Machine-learning estimates for known or invented materials (not simulated directly):

crystal & space group & functional & remark & result \\
\hline
rhombohedral Ba$_3$Pd$_4$ & R$\bar{3}$ & ML-DFT (r2SCAN) & - & plasma frequency 1.71 eV \\
Fm-3m Na2S(111) on P21/c LaVO4(001) & - & ML-r2SCAN+rVV10 with HSE06 band edges & - & valence band step from the substrate to the film 2.74 eV \\
TiCu/CdTe (110) metal-semiconductor junction & - & ML-DFT (r2SCAN) & - & γ$_{int}$ 0.32 J/m^2 \\
Fd-3m ZnAl2O4(100) on F-43m GaSb(100) & - & ML-r2SCAN+rVV10 & this method failed a lab check & work of separation W$_{sep}$ 1.69 J/m^2 \\